Estimated by a model fitted to DFT

When a barium–nitrogen defect pair (Ba_Hf–N_i) in monoclinic HfO2 in P21/c, #14 is calculated with surrogate DFT-HSE06 (remark: shallow levels aren't counted), the charge-state transition level (3+/+) under the CBM is 4.84 eV.

We ran ML-predicted DFT-r2SCAN on chromium diffusing interstitially in 3C-SiC in F-43m, #216 (3+ charge state) and found that its migration barrier is 3.2 eV.